Neural-network predictions for possibly hypothetical materials (not first-principles results)

Within ML-r2SCAN, Sr2PdSe [I4_1/amd] is found to have a F_vib(100 K) of 10 meV/atom.

Within ML-r2SCAN, InYN2 [Pmc2_1] is found to have a F_vib(100 K) of 57 meV/atom.

Within ML-r2SCAN+U, Na3SbF6 [P21/c] is found to have a F_vib(100 K) of 36 meV/atom.

Within ML-r2SCAN, PdAsS [P2_13] is found to have a F_vib(100 K) of 32 meV/atom.

Within ML-r2SCAN, Tb2TiS5 [Pbam] is found to have a F_vib(100 K) of 35 meV/atom.

Ba9SrAgP7 [Pc] was studied in ML-r2SCAN, where its F_vib(100 K) equals 14 meV/atom.

Within ML-r2SCAN, LaMgAlS4 [Imma] is found to have a F_vib(100 K) of 37 meV/atom.

Rb4Li3Tb8Ag9S20 [P2_1/c] was studied in ML-r2SCAN, where its F_vib(100 K) equals 24 meV/atom.

Within ML-r2SCAN, Tl3BS3 [P2_1/m] is found to have a F_vib(100 K) of 24 meV/atom.

Tl2NaCrF6 [I4/m] was studied in ML-r2SCAN+U, where its F_vib(100 K) equals 35 meV/atom.

Within ML-r2SCAN, RbGe6H5N10 [C2] is found to have a F_vib(100 K) of 135 meV/atom.

Be4AsPSe [I4_1md] was studied in ML-r2SCAN, where its F_vib(100 K) equals 65 meV/atom.

Within ML-r2SCAN, Ra2Li6ScBiO12 [P-1] is found to have a F_vib(100 K) of 62 meV/atom.

Pa7TaCd8O28 [C2/c] was studied in ML-r2SCAN, where its F_vib(100 K) equals 52 meV/atom.

Within ML-r2SCAN+rVV10, K5Ge7Au7Se24 [Pbcn] is found to have a F_vib(100 K) of 17 meV/atom.

Within ML-r2SCAN+rVV10, Al2ZnSnSb2Se8 [P1] is found to have a F_vib(100 K) of 21 meV/atom.

Within ML-r2SCAN, MnAlVSe4 [P-1] is found to have a F_vib(100 K) of 27 meV/atom.

ZrMo6S8 [R-3] was studied in ML-r2SCAN, where its F_vib(100 K) equals 44 meV/atom.

Within ML-r2SCAN, CsPb2(BSe3)F2 [P21/c] is found to have a F_vib(100 K) of 28 meV/atom.

Ta10SnPtSe17 [Cmcm] was studied in ML-r2SCAN, where its F_vib(100 K) equals 24 meV/atom.

CuPb3O12 [R3c] was studied in ML-r2SCAN, where its F_vib(100 K) equals 57 meV/atom.

Within ML-r2SCAN, RaWO4 [P21/c] is found to have a F_vib(100 K) of 60 meV/atom.

Within ML-r2SCAN, Na3Sr2Tl2HF14 [Cmcm] is found to have a F_vib(100 K) of 48 meV/atom.

CsK3LaTb3O8 [R-3m] was studied in ML-r2SCAN, where its F_vib(100 K) equals 40 meV/atom.

Ba4CrSc2 [I-42d] was studied in ML-r2SCAN+rVV10, where its F_vib(100 K) equals 5 meV/atom.

Within ML-r2SCAN, SrMn2O4(O2)2 [Pn-3] is found to have a F_vib(100 K) of 71 meV/atom.

Y2MoO5(O2) [P2/c] was studied in ML-r2SCAN+rVV10, where its F_vib(100 K) equals 67 meV/atom.

Within ML-r2SCAN+rVV10, stannite Cu2CoSiS4 is found to have a F_vib(100 K) of 42 meV/atom.

Within ML-r2SCAN, ReRu3 [P-6m2] is found to have a F_vib(100 K) of 31 meV/atom.

Within ML-r2SCAN+rVV10, Ra3S2Se [Pnma] is found to have a F_vib(100 K) of 11 meV/atom.

Within ML-r2SCAN, Tl3MoRhO9 [R-3] is found to have a F_vib(100 K) of 55 meV/atom.

Ba9Mg3Ge4P12 [P21/c] was studied in ML-r2SCAN+rVV10, where its F_vib(100 K) equals 27 meV/atom.